Zn3Ca2Sr (space group P4/mmm) by ML-r2SCAN -> bulk modulus K 33.4 GPa
Zr2TiInFe2 (space group Pmm2) by ML-r2SCAN -> resistivity ρ at 300 K 79 uOhm cm
interface between NiSb2 and AlGaN2(000-1) by ML-r2SCAN -> specific interfacial energy 2.07 J/m^2
bcc Cr, isolated Al impurity by ML-r2SCAN -> solution energy referenced to the solute's elemental chemical potential -0.40 eV